Properties predicted by machine learning for materials that may not exist:

Crystal; Symmetry; Functional; Predicted energy band gap [eV]
Nb5Te8; C2/m, monoclinic; ML-HSE06; 0.00
As8I21Br3F48; P2_1, monoclinic; ML-HSE06; 1.82
Ca2LaO6; P42/mnm; ML-HSE06; 0.47
ZnHPO4·H2O; P-1, triclinic; ML-HSE06; 6.52
Cu15TaNb4S20; P-42m, tetragonal; ML-HSE06; 2.52
AlMo2O7F; P2/c; ML-HSE06; 3.74
MgInSnN3; Cc, monoclinic; ML-HSE06; 1.76
C15H12O7; P-1, triclinic; ML-HSE06+D3; 3.41
BaLaCu2O8; C2, monoclinic; ML-HSE06; 1.46
Ca2NpSO6; P2_1/c, monoclinic; ML-HSE06; 2.73
ordered Hf0.75Ti0.25C; R-3m, rhombohedral; ML-HSE06; 0.00
GdAlTeSe2; P-3m1; ML-HSE06+D3; 2.10
Ca2Nb2O6F; I4_122, tetragonal; ML-HSE06; 0.16
Y2NiRhO6; P2_1/c, monoclinic; ML-HSE06; 1.36
ZnIF; P2_1/m, monoclinic; ML-HSE06+D3; 3.68
Sr4GeS5; I4, tetragonal; ML-HSE06; 3.13
Y2MnTaS6; Fm-3m, cubic; ML-HSE06; 0.00
In2ZnSnTe2S2; C2; ML-HSE06 with spin-orbit coupling; 0.78
AlCu5S4O4; P-4m2, tetragonal; ML-HSE06; 0.00
Si2Te3; P1; ML-HSE06; 2.17
Li2BaI4; I422, tetragonal; ML-HSE06; 4.65
CaMgV2As4O16; P3m1, trigonal; ML-HSE06; 3.06
Zr4C3O2; R-3m; ML-HSE06; 0.00
GaCuSn2Se4S; I-4, tetragonal; ML-HSE06; 1.04
La8Si4SbIr18Rh; P-3m1, trigonal; ML-HSE06; 0.00
RbK2YbTa2O8; P-3m1, trigonal; ML-HSE06; 5.03
Ba5Si13Ag6Pd6; Pbam, orthorhombic; ML-HSE06; 0.00
Ba9In3SiN11; Fddd, orthorhombic; ML-HSE06; 1.27
Ca6Be3Sb2As6P2; Cmce, orthorhombic; ML-HSE06; 0.46
Mo3(P2O7)2; P-1; ML-HSE06; 3.41
Lu3RhS6; Cmc21; ML-HSE06; 1.67
BaIn4Te7; Pmn2_1, orthorhombic; ML-HSE06+D3; 1.61